crystal  space group  system  theory  remark  (+1/0) charge transition level above the VBM [eV]
BaSe  Fm-3m  selenium self-interstitial (Se_i)  ML-DD-RSH-CAM  further charges may be stable  0.7
BiCl3  C2/m  chlorine vacancy defect (v_Cl)  ML-r²SCAN+rVV10 with HSE06 band edges  further charges may be stable  3.0
Ca5Al2P6  Pbam  sulfur incorporated on the phosphorus sublattice (S_P)  ML-DFT-HSE06  further charges may be stable  0.9
PdGeO4  C2/m  aluminum incorporated on the germanium sublattice (Al_Ge)  ML-r²SCAN+rVV10 with HSE06 band edges  further charges may be stable  0.5